Calculated results with some random noise added

| Formula | Symmetry | System | Method | Remark | Result |
|---|---|---|---|---|---|
| argutite (GeO2) | - | 1NN complex of the V_O defect with an empty O lattice site | approximate HSE06 | - | transition level above valence band (+1/0) 2.67 eV |
| bulk 2H-WS2 | - | nearest-neighbor pair of a missing S atom and an O_S substitution | approximate HSE06 | - | binding energy (positive if they attract) (O_S(0) + v_S(-1) → O_S–v_S(-1)) -0.18 eV |
| HfSiO4 | I41/amd | interstitial Be atoms, q = +2, zircon-type | approximate r2SCAN | - | migration barrier (along [0 0 1]) 0.33 eV |
| zinc-blende ZnS | F-43m | Cl at a S site next to a V_S vacancy | approximate HSE06 | the host may rearrange around Cl_S–v_S(0) | complex binding energy, Cl_S(+1) + v_S(-1) → Cl_S–v_S(0) 0.57 eV |